Learned estimates of DFT results (not simulated directly).

compound  symmetry  case  theory  remark  result
Sb(0001) on LaScO3(100)  -  -  ML-r²SCAN+rVV10  this method failed a lab check  work of adhesion (lesser of the work of separation and twice the metal surface energy) 0.393 J/m2
B5 Ca4 Nb1  P4/mmm, tetragonal  -  ML-DFT (r2SCAN)  -  density of electronic states at εF 0.477 per eV per atom
Ag1 In1 O8 Se2  R-3, rhombohedral  -  ML-r²SCAN shifted to the HSE06 gap  -  RI at 589 nm (polarization ⊥ c) 1.85
Hf1 Rh3 Sc2  Cmmm, orthorhombic  -  ML-DFT (r2SCAN)  -  DOS(EF) 0.68 per eV per atom
AlGa5Cu6Pt8  Immm  -  ML-DFT (r2SCAN)  -  solar absorptivity of the opaque material 36.3 %
Au5 Cu4 Ni1  P4/mmm, tetragonal  -  ML-DFT (r2SCAN)  -  magnetic moment 0.001 μ_B/atom
Ag1 Ba3 In32 La8  P1, triclinic  -  ML-PBE0  -  ρ 7.09 g/cm³
CsNaSi6As6  P21/m  -  ML-r²SCANh  -  cell volume per atom 26.8 Å³ per atom
Au1 Ni1 Pd2 Ti2 Zn2  P-4m2, tetragonal  -  ML-DFT (r2SCAN)  -  longitudinal wave velocity 4.51 km s⁻¹
Y2Sc2SiSbTe8  R-3m  -  ML-r²SCAN+rVV10  -  cohesive energy (E_coh) 4.23 eV/atom
Nb1 S4 Tl3  Pnma, orthorhombic  -  ML-r²SCAN+rVV10  -  ρ 6.20 g/cm³
Hg1 S5 Sb1 Sr2  C2/m, monoclinic  -  ML-DFT (r2SCAN)  -  DOS(EF) 0.163 per eV per atom
Al1 Bi1 Sn1  Cc, monoclinic  -  ML-DFT (r2SCAN)  -  ρ 6.32 g/cm³
C9H20N2O4(001) surface  P2_1, monoclinic  -  ML-DFT (r2SCAN)  -  energy of occupied surface states above the valence band maximum 0.191 eV
P2 Rb4 Te7 Zn2  C2/m, monoclinic  -  ML-r²SCAN+rVV10 shifted to the HSE06 gap  -  direct contribution to the absorption coefficient at 589 nm 2.7 per μm
F6 Ge1 K2 Mn1  R-3, rhombohedral  -  ML-r²SCAN+U shifted to the HSE06 gap  -  lowest photon energy with direct absorption coefficient α_dir ≥ 10 μm⁻¹ 5.19 eV
NbFeRhGe  Imm2  -  ML-DFT (r2SCAN)  -  average speed of sound 2.97 km s⁻¹
Bi1 Sc8 Sn3 Te4  R-3m, rhombohedral  -  ML-DFT (r2SCAN)  -  imaginary part of the interband dielectric function at 5 eV 7.78
Co1 La1 Pd4  Cmmm, orthorhombic  -  ML-DFT (r2SCAN)  -  imaginary part of the interband dielectric function at 0.75 eV 38.2
Rh1 Ru2 Ti3  P4/mmm, tetragonal  -  ML-DFT (r2SCAN)  -  R(450 nm) 55.9 %
Pd12 Sc3 Th1  P4/mmm, tetragonal  neutral scandium monovacancy (V_{Sc}), scandium chemical potential at its upper limit  ML-DFT (r2SCAN)  -  net moment change 0.00 Bohr magnetons
Gd2Mo4O15  Cmc21  -  ML-DFT (r2SCAN)  -  vib. free energy (298 K) 34 meV/atom
Al3 Mg1 Zn2  C2/m, monoclinic  -  ML-DFT (r2SCAN)  -  imaginary part of the interband dielectric function at 3 eV 10.1
N2 O1 Ti2 Y6  C2/m, monoclinic  -  ML-DFT (r2SCAN)  -  unscreened free-electron (Drude) plasma energy 1.80 eV